Values estimated by a neural network for possibly hypothetical materials (not simulated directly)

* Ba2Pt4Si3 [I-4m2]: ML-DFT-r2SCAN imaginary part of the dielectric function at 633 nm 11.5
* monoclinic CuPd2Sc2 [C2/c]: ML-DFT-r2SCAN imaginary part of the dielectric function at 633 nm 15.2
* orthorhombic FeMn2B2 [Cmmm]: ML-DFT-r2SCAN imaginary part of the dielectric function at 633 nm 20.6
* orthorhombic CuGaCa8Sr6 [Amm2]: ML-DFT-r2SCAN imaginary part of the dielectric function at 633 nm 5.5
* Y2Ga4CuSiPt2 [Cmcm]: ML-DFT-r2SCAN imaginary part of the dielectric function at 633 nm 16.5
* tetragonal HfRuNi2 [P4/mmm]: ML-DFT-r2SCAN imaginary part of the dielectric function at 633 nm 27.7
* La2Y4Pd9Rh9 [P4/mmm]: ML-DFT-r2SCAN imaginary part of the dielectric function at 633 nm 21.8
* trigonal GaCoMnGe [P-3m1]: ML-DFT-r2SCAN imaginary part of the dielectric function at 633 nm 17.6
* tetragonal SnMgY2O [P4/mmm]: ML-DFT-r2SCAN imaginary part of the dielectric function at 633 nm 11.9
* Sc10Ru10C19 [P-421m]: ML-DFT-r2SCAN imaginary part of the dielectric function at 633 nm 17.4
* AuPbSiP3 [Cm]: ML-DFT-r2SCAN imaginary part of the dielectric function at 633 nm 12.4
* triclinic Cu6ZnAl8TiY4 [P-1]: ML-DFT-r2SCAN imaginary part of the dielectric function at 633 nm 18.9
* V3Mo2Cr [Cmmm]: ML-DFT-r2SCAN imaginary part of the dielectric function at 633 nm 30.8
* trigonal PdBi10SnTi12 [P3m1]: ML-DFT-r2SCAN imaginary part of the dielectric function at 633 nm 18.3
* cubic Pt2GeIn [Fm-3m]: ML-DFT-r2SCAN imaginary part of the dielectric function at 633 nm 16.5
* monoclinic Sn8Co7 [P2/m]: ML-DFT-r2SCAN imaginary part of the dielectric function at 633 nm 17.9